ML estimates for known or invented materials (not first-principles results)

V₃K₂O₅I₇ [Pmn2₁] by ML-DFT (r2SCAN) -> electron effective mass 6.6 m₀
RbK2Gd(AsO4)2 [P-3m1] by ML-DFT (r2SCAN) -> electron effective mass 0.52 m₀
MgCsAs [P4/nmm] by ML-HSE06 with spin-orbit coupling where it matters, over all directions -> electron effective mass 0.28 m₀
Ba₂BO₃Cl [P3̄m1] by ML-DFT (r2SCAN) -> electron effective mass 0.56 m₀